{"formula": "Al0.1875Ga0.8125As0.75Sb0.25/Hg0.0625Cd0.9375S interface, coherently strained to (001)-oriented ZnSe", "xc": "ML-HSE06 with spin–orbit coupling", "estimated band gap E_g of Al0.1875Ga0.8125As0.75Sb0.25 [eV]": 1.21}
{"formula": "AlP0.5625Sb0.4375/Cd0.6875Mg0.3125Se0.8125Te0.1875 interface, coherently strained to (001)-oriented InP", "xc": "ML-HSE06 with spin–orbit coupling", "estimated band gap E_g of AlP0.5625Sb0.4375 [eV]": 1.34}
{"formula": "InAs0.875Sb0.125/Al0.5Ga0.5As0.0625Sb0.9375 interface, coherently strained to (001)-oriented GaSb", "xc": "ML-HSE06 with spin–orbit coupling", "estimated band gap E_g of InAs0.875Sb0.125 [eV]": 0.133}
{"formula": "AlAs0.0625Sb0.9375/In0.75Ga0.25As0.375Sb0.625 interface, coherently strained to (001)-oriented InAs", "xc": "ML-HSE06 with spin–orbit coupling", "estimated band gap E_g of AlAs0.0625Sb0.9375 [eV]": 1.47}
{"formula": "Al0.375Ga0.625N/ZnO interface, coherently strained to (0001)-oriented GaN", "xc": "ML-HSE06 with spin–orbit coupling", "estimated band gap E_g of Al0.375Ga0.625N [eV]": 3.79}
{"formula": "In0.6875Ga0.3125As0.5625P0.4375/GaAs0.0625Sb0.9375 interface, coherently strained to (001)-oriented InAs", "xc": "ML-HSE06 with spin–orbit coupling", "estimated band gap E_g of In0.6875Ga0.3125As0.5625P0.4375 [eV]": 0.485}
{"formula": "AlAs0.3125Sb0.6875/Al0.6875Ga0.3125Sb interface, coherently strained to (110)-oriented InAs", "xc": "ML-HSE06 with spin–orbit coupling", "estimated band gap E_g of AlAs0.3125Sb0.6875 [eV]": 1.47}
{"formula": "Si0.03125Ge0.96875/GaAs0.875P0.125 interface, coherently strained to (001)-oriented Si0.25Ge0.75", "xc": "ML-HSE06 with spin–orbit coupling", "estimated band gap E_g of Si0.03125Ge0.96875 [eV]": 0.75}
{"formula": "Zn0.375Cd0.625Se/In0.5625Ga0.4375As interface, coherently strained to (001)-oriented InP", "xc": "ML-HSE06 with spin–orbit coupling", "estimated band gap E_g of Zn0.375Cd0.625Se [eV]": 1.61}
{"formula": "Cd0.75Mg0.25Se/AlAs on InSb(001)", "xc": "ML-HSE06 with spin–orbit coupling", "estimated band gap E_g of Cd0.75Mg0.25Se [eV]": 0.85}
{"formula": "Zn0.4375Cd0.5625Se/In0.5Al0.125Ga0.375As0.6875Sb0.3125 interface, coherently strained to (001)-oriented Al0.4375Ga0.5625P", "xc": "ML-HSE06 with spin–orbit coupling", "estimated band gap E_g of Zn0.4375Cd0.5625Se [eV]": 1.58}
{"formula": "Si0.1875Ge0.6875Sn0.125/In0.3125Ga0.6875As interface, coherently strained to (001)-oriented InP", "xc": "ML-HSE06 with spin–orbit coupling", "estimated band gap E_g of Si0.1875Ge0.6875Sn0.125 [eV]": 0.368}
{"formula": "In0.25Al0.4375Ga0.3125N/Al0.25Ga0.75N interface, coherently strained to (0001)-oriented In0.3125Al0.6875N", "xc": "ML-HSE06 with spin–orbit coupling", "estimated band gap E_g of In0.25Al0.4375Ga0.3125N [eV]": 3.03}
{"formula": "Cd0.25Mg0.75S0.875Se0.125/In0.0625Ga0.9375As0.4375P0.5625 interface, coherently strained to (001)-oriented GaAs", "xc": "ML-HSE06 with spin–orbit coupling", "estimated band gap E_g of Cd0.25Mg0.75S0.875Se0.125 [eV]": 3.45}
{"formula": "In0.8125Ga0.1875As/AlP interface, coherently strained to (001)-oriented InAs", "xc": "ML-HSE06 with spin–orbit coupling", "estimated band gap E_g of In0.8125Ga0.1875As [eV]": 0.284}
{"formula": "In0.1875Ga0.8125Sb/MgSe0.25Te0.75 interface, coherently strained to (001)-oriented InP", "xc": "ML-HSE06 with spin–orbit coupling", "estimated band gap E_g of In0.1875Ga0.8125Sb [eV]": 0.482}